Surrogate-model predictions

formula  method  remark  work of separation [J/m²]
Ca(111)/K2PdCl6(111) interface  ML-r2SCAN+rVV10  this method failed a lab check: work of separation  3.46
Au(110)/NaBr(100) interface  ML-r2SCAN+rVV10  this method failed a lab check: work of separation  0.51
R-3m KNdTe2(0001) on R-3m RbLuS2(0001)  ML-r2SCAN+rVV10  -  0.76
PaIr3(100)/Cr2AlC(0001) interface  ML-r2SCAN+rVV10  -  5.47
WP2(021)/Ac2O3(01-11) interface  ML-r2SCAN+rVV10  this method failed a lab check: work of separation  1.48
Pb(110)/PtSi(011) interface  ML-r2SCAN+rVV10  -  1.37
YPd3(100)/TaRu(101) interface  ML-r2SCAN+rVV10  -  4.08
ZnIn2Se4(100)/InGaP2(100) [zincblende (110)] interface  ML-r2SCAN+rVV10  -  0.66
I4/mmm MoSi2(001) on Pbca ZnAs(001)  ML-r2SCAN+rVV10  this method failed a lab check: work of separation  1.41
Pt(001)/Si-terminated X1 oxyorthosilicate-type La2SiO5(010) interface  ML-r2SCAN+rVV10  this method failed a lab check: a work of adhesion's change between two substrates  0.95
ZrTe2(0001)/PtS(100) interface  ML-r2SCAN+rVV10  this method failed a lab check: work of separation  0.92
Im-3m Nb(111) on F-43m AlP(111)B  ML-r2SCAN+rVV10  this method failed a lab check: work of separation  3.4
TmTl(110)/BaWO4(101) interface  ML-r2SCAN+rVV10  this method failed a lab check: work of separation  0.97
GaP(111)A/Li2S(111) interface  ML-r2SCAN+rVV10  -  0.89
Ca3WO6(10-1)/MgTe2(110) interface  ML-r2SCAN+rVV10  -  0.91
Y2C(0001)/SnS2(0001) interface  ML-r2SCAN+rVV10  this method failed a lab check: work of separation  3.52
GdScO3(110)/4H SiC(11-20) interface  ML-r2SCAN+rVV10  -  2.87
Sr(10-11)/NbC(100) interface  ML-r2SCAN+rVV10  -  1.45
P6222 NbSi2(0001) on Fm-3m YSe(100)  ML-r2SCAN+rVV10  -  1.99
CuZn(110)/Ru-terminated caesium chloride-type RuSi(111) interface  ML-r2SCAN+rVV10  this method has passed no lab check, and failed one on pairs that react  3.01
P6422 TaSi2(10-11) on Im-3m Mo(100)  ML-r2SCAN+rVV10  -  4.94
CoPt(100)/hexagonal CdS(11-20) interface  ML-r2SCAN+rVV10  this method failed a lab check: work of separation  1.5
Pt2Ge(10-10)/RuGe(100) interface  ML-r2SCAN+rVV10  this method failed a lab check: work of separation  3.09
YGe3(001)/Pt6Si5(001) interface  ML-r2SCAN+rVV10  -  2.49